Values estimated by a neural network for materials that may not exist:

| Compound | Space group | Functional | Bulk modulus B_0 [GPa] |
|---|---|---|---|
| Sc₁₂CuNi₃Ir₂₀ | C2/c, no. 15 | ML-DFT-PBEsol | 223 |